Estimates for ideal, clean interfaces

Crystal	Theory	Remark	Work of separation [J/m²]
YSi(010) (Cmcm) on top of HfO2(10-1) (P21/c)	ML-estimated r2SCAN+rVV10	this method failed a lab check: work of separation	1.32
Lu(10-10) (P63/mmc) on top of LuIr2(111) (Fd-3m)	ML-estimated r2SCAN+rVV10	-	4.83
PtSn(10-11) (P63/mmc) on top of Ti4O5(001) (I4/m)	ML-estimated r2SCAN+rVV10	-	2.21
NbAs2(20-1) (C2/m) on top of SiTe2(0001) (P-3m1)	ML-estimated r2SCAN+rVV10	-	0.57